Calculated results with some random noise added

approximate HSE06 run on β-Si3N4 (space group P63/m), Hf on Si's site next to a vacancy of N finished: binding energy (positive if they attract) (Hf_Si(-1) + v_N(-1) → Hf_Si–v_N(-2)) = 2.11 eV
approximate HSE06 run on alpha-alumina, Zr incorporated on the Al sublattice paired with La incorporated on the Al sublattice finished: binding energy (positive if they attract) (La_Al(+1) + Zr_Al(+1) → La_Al–Zr_Al(+2)) = 0.32 eV
approximate HSE06 run on c-silicon, Pt on a lattice site paired with Al on a lattice site finished: binding energy (positive if they attract) (Al_Si(-1) + Pt_Si(0) → Al_Si–Pt_Si(-1)) = 0.6 eV
approximate HSE06 run on hafnium oxide (space group Pca21), Y incorporated on the Hf sublattice paired with F incorporated on the O sublattice finished: binding energy (positive if they attract) (Fermi level at the conduction band's bottom) = -0.06 eV
approximate HSE06 run on HfZrO4 (space group Pc), Ga on Hf's site next to interstitial H, an ordered alloy finished: binding energy (positive if they attract) (Ga_Hf(-1) + H_i(-1) → Ga_Hf–H_i(-2)) = 0.11 eV
approximate HSE06 run on cubic gallium arsenide, missing Ga atom paired with B incorporated on the Ga sublattice (remark: B_Ga–v_Ga can rearrange into a lower defect; v_Ga can rearrange into a lower defect) finished: binding energy (positive if they attract) (between neutral defects) = 0.92 eV
approximate HSE06 run on β-gallium oxide, Ti incorporated on the Ga sublattice paired with C incorporated on the O sublattice (remark: the host may rearrange around C_O–Ti_Ga(+5); C_O–Ti_Ga(+5) may not be converged) finished: binding energy (positive if they attract) (C_O(+4) + Ti_Ga(+1) → C_O–Ti_Ga(+5)) = -1.81 eV
approximate HSE06 run on hexagonal La2O3 (space group P-3m1), Al on La's site next to N on O's site finished: binding energy (positive if they attract) (Al_La(0) + N_O(-1) → Al_La–N_O(-1)) = -0.16 eV
approximate HSE06 run on zircon-type hafnium silicate, antisite Si on the Hf sublattice paired with N incorporated on the O sublattice (remark: N_O–Si_Hf(+4) may not be converged) finished: binding energy (positive if they attract) (N_O(+4) + Si_Hf(0) → N_O–Si_Hf(+4)) = 3.49 eV
approximate HSE06 run on IGZO (space group P2/m), native O interstitial paired with antisite Ga on the Zn sublattice, ordered alloy structure finished: binding energy (positive if they attract) (Fermi level at the valence band's top) = -0.92 eV
approximate HSE06 run on wurtzite GaN (space group P63mc), S on N's site next to S on N's site finished: binding energy (positive if they attract) (S_N(+1) + S_N(+1) → S_N–S_N(+2)) = -0.06 eV
approximate HSE06 run on wurtzite zinc oxide, Cl incorporated on the O sublattice paired with Al incorporated on the Zn sublattice finished: binding energy (positive if they attract) (Al_Zn(+1) + Cl_O(+1) → Al_Zn–Cl_O(+2)) = -1.12 eV